Compound	Symmetry	Functional	Remark	Top optical phonon [cm-1]
Ba2Sr(BS3)2	R-3m, rhombohedral	ML-r2SCAN	without LO-TO splitting	841
Fe4Ru4PtAu3O24	P-3c1, trigonal	ML-r²SCAN+U	without LO-TO splitting	707
CaY2O4	P63	ML-r2SCAN	without LO-TO splitting	623
MgSc2S4 (magnesium scandium sulfide)	Fd-3m, cubic	ML-r2SCAN	without LO-TO splitting	378
CdGaSbO5	C2/c	ML-r2SCAN	without LO-TO splitting	813
Ag2CuZnF6	P21/c, monoclinic	ML-r2SCAN	without LO-TO splitting	501
KNd4InMo2O14	P21, monoclinic	ML-r²SCANh	without LO-TO splitting	859
C8H10FNO4	C2	ML-r²SCAN+rVV10	without LO-TO splitting	3336
LiHoO2	Pnma	ML-r²SCAN+U	without LO-TO splitting	690
Cd4TeSe2S	I-42m	ML-r²SCAN+rVV10	without LO-TO splitting	259
NiTeO4	P2/c	ML-HSEsol	without LO-TO splitting	794
Co2(HPO3)3	P63/m, hexagonal	ML-r2SCAN	without LO-TO splitting	2725
La3Y7	C2/m, monoclinic	ML-r2SCAN	without LO-TO splitting	139
NbO2F (niobium dioxyfluoride)	P-1, triclinic	ML-r2SCAN	without LO-TO splitting	977
AsSbSi2P4	I-42m	ML-HSE06+D3	without LO-TO splitting	516
Li3Zr4Ti2As9O36	P-1, triclinic	ML-r2SCAN	without LO-TO splitting	1008
NbFeNi2	I4/mmm, tetragonal	ML-r2SCAN	without LO-TO splitting	263
RbNiI3	P63/mmc, hexagonal	ML-r²SCAN+U	without LO-TO splitting	185
InGaSe5	I-43m, cubic	ML-r²SCAN+rVV10	without LO-TO splitting	273
NaAuTeS3	P21/m	ML-r2SCAN	without LO-TO splitting	347
GeHf4S8	F-43m	ML-r²SCAN+U	without LO-TO splitting	352
SrLaBi2S6	P21/c, monoclinic	ML-r²SCAN+rVV10	without LO-TO splitting	337
Ba2YbBiAs	Cmc21	ML-r²SCAN+rVV10	without LO-TO splitting	164
Sr6GeFe(BO3)6	R-3, rhombohedral	ML-r²SCAN+U	without LO-TO splitting	1341
ZrVSi2O7	C2	ML-r²SCAN+U	without LO-TO splitting	1071
Rb2Ca3Tl4Cl12	P-1, triclinic	ML-r²SCAN+rVV10	without LO-TO splitting	263
Ca2LaNi4Sn3Pd2	P21/m, monoclinic	ML-r2SCAN	without LO-TO splitting	240
K2BaCuGaSi3	Pmn21, orthorhombic	ML-r2SCAN	without LO-TO splitting	427
C9H15NO7S	P1, triclinic	ML-r²SCANh	without LO-TO splitting	3305
KBaCaZnSb4	C2	ML-r²SCAN+rVV10	without LO-TO splitting	206
RbZnScP2O8	P-1	ML-r2SCAN	without LO-TO splitting	1179
Rb2Sr3Pu3InCl18	P-31c, trigonal	ML-r²SCAN+U+rVV10	without LO-TO splitting	262